These calculated values have been blurred a little, so none is exact.

Here the solute–vacancy pair binding energy (negative = repulsive) for migration of the Ta<sub>Rh</sub>–Vac<sub>Rh</sub> pair in fcc Rh is given by approximate r2SCAN as about -0.02 eV.
Approximate r2SCAN | migration of the Zr<sub>Ta</sub>–Vac<sub>Ta</sub> pair in bcc Ta | solute–vacancy pair binding energy (negative = repulsive) | 0.50 eV
With the approximate r2SCAN functional, the solute–vacancy pair binding energy (negative = repulsive) for Ni migration by the vacancy mechanism in Au (Fm-3m, fcc, on Au's site, paired with a vacancy of Au) (remark: 2 of the search's elastic bands or relaxations gave no result, which could hide a lower path) works out to about -0.05 eV.
Based on approximate r2SCAN, the solute–vacancy pair binding energy (negative = repulsive) for migration of the Cu<sub>Ta</sub>–Vac<sub>Ta</sub> pair in bcc Ta is estimated at about 0.38 eV.
The approximate r2SCAN data give the solute–vacancy pair binding energy (negative = repulsive) for migration of the Cr<sub>Ag</sub>–Vac<sub>Ag</sub> pair in fcc Ag as -0.1 eV.
